# Values estimated by a neural network for materials that may not exist (not calculations)

At the ML-HSE06 with spin–orbit coupling level, the CdS0.8125Te0.1875/GaAs0.6875Sb0.3125 heterojunction (substrate: InP(001)) (remark: this method failed a lab check) shows a barrier height for holes going from CdS0.8125Te0.1875 to GaAs0.6875Sb0.3125 of -1.1 eV. According to ML-r2SCAN with hybrid band edges, amorphous Zn0.9Sb0.1O0.7N0.3 on GaN (remark: a learned potential made the glass; this method failed a lab check) has a barrier height for electrons going from GaN to Zn0.9Sb0.1O0.7N0.3 of -0.8 eV. According to ML-r²SCAN, a (210)-oriented DyNaSb2O7 surface (P4122) (remark: 4f levels left out) has an ionization energy of 5.9 eV. At the ML-r²SCAN level, amorphous SiO2/HfO2 with a mixed-oxide dipole layer (50% Al, 50% Ge) (remark: a learned potential made the glass; this method failed a lab check; the HfO2 is largely crystalline) shows a threshold voltage shift ΔVth of 0.12 V.